| Formula | Symmetry | System | Method | Remark | Result |
|---|---|---|---|---|---|
| Li29Mg6UCoNi4 | Cmmm | - | ML-r²SCAN | - | room-temperature resistivity 34.6 μΩ cm |
| ordered Ga₀.₈₇₅Al₀.₁₂₅P | F-43m | C-for-P substitution | ML-HSE06 | further charges may be stable | ε(0/1−) − Ev 0.05 eV |
| a-Al₂O₃ with an Os₃Y metal gate | - | - | ML-r²SCAN | a learned potential made the glass; this method failed a lab check | WF_eff 3.60 eV |
| amorphous Ge39Al32Fe29 oxide | - | - | ML-r2SCAN+rVV10 | a learned potential made the glass | E-modulus 92 GPa |
| monolayer PtSe2 on Co(0001) | - | - | ML-r2SCAN+rVV10 with HSE06 band edges | this method failed a lab check | ΦBn 1.05 eV |
| Ti2In5 on ZnS(001) | - | - | ML-r²SCAN | - | γ_int 0.48 J m-2 |
| Pt(001)/fluorite-structured PbF₂(111) stack | - | - | ML-r2SCAN+rVV10 with HSE06 band edges | - | ΦBn 3.21 eV |
| Ca2Mg3H2Si2O8 | P1 | - | ML-r²SCAN | - | predicted electronic band gap 5.21 eV |
| Sr₂AgO₂Cl(100) | P1 | - | ML-r²SCAN | - | surface energy 0.48 J m-2 |
| non-crystalline indium-arsenic-antimony-tellurium (8 at.% In, 38 at.% As, 24 at.% Sb and 30 at.% Te) | - | - | ML-r2SCAN with HSE06's shift | a learned potential made the glass; this method failed a lab check | predicted Tauc bandgap Eg 0.47 eV |
| Y₄Sb₃Te | R-3m | - | ML-r2SCAN+rVV10 | - | predicted electronic band gap 0.00 eV |
| Zr₅Si₃(10-10) (P6₃/mcm)/YCrO₃(001) (Pnma) Schottky contact | - | - | ML-r2SCAN+rVV10 with HSE06 band edges | this method failed a lab check | ΦBn 1.64 eV |
| 3C-SiC(110) contacted by LaRu₂ | - | - | ML-r2SCAN with HSE06 band edges | this method failed a lab check | ΦBn 0.56 eV |
| W(110) (Im-3m)/Y₃TaO₇(110) (C222₁) junction | - | - | ML-r2SCAN+rVV10 | this method failed a lab check | work of separation 1.97 J m-2 |
| monolayer InSe on Os(0001) | - | - | ML-r2SCAN+rVV10 with HSE06 band edges | this method failed a lab check | ΦBn 0.74 eV |
| LaGaO3/K0.5Na0.5NbO3 on KTa0.25Nb0.75O3(001) | - | - | an ML model of a dielectric-dependent hybrid with spin–orbit coupling | this method failed a lab check | CBM of the second layer relative to the first layer -2.40 eV |